Values estimated by a neural network for known or invented materials (not calculations):

formula & symmetry & system & functional & remark & result \\
\hline
In4CsAs3Se2 & #15 & - & ML-r2SCAN+rVV10 & - & B0 37.8 GPa \\
(112)-oriented Y2BC2 surface & #139 & - & ML-GGA-PBEsol & - & E_vac − EF 2.95 eV \\
Li4Y5H5C4S2N6 & #14 & - & ML-r²SCAN & without LO-TO splitting & highest Γ-point phonon frequency 2872 cm-1 \\
Nb(110)/single-layer WSi2N4 & - & - & ML-r2SCAN+rVV10 & - & unrelaxed work of adhesion 0.46 J/m² \\
Ga2Sc3Ge3 & #108 & Ga–Sc antisite pair, charge: 0 & ML-r²SCAN & - & swap energy ΔE_swap for two nearby atoms 1.68 eV \\
TaGaCd2N4 & #121 & - & ML-HSE & - & ε∞ 6.06 \\
BaF2 & #225 & O_F defect & ML-r2SCAN with HSE06 band edges & further charges may be stable & (−/0) defect level above the top of the valence band 4.54 eV \\
UTe2Br2 & P-1 & - & ML-r2SCAN+rVV10 & - & B0 18.3 GPa \\